Values estimated by a neural network

ML-r2SCAN run on Ba2MgLi4Sb3 [P-4m2] finished: plasma frequency = 2.19 eV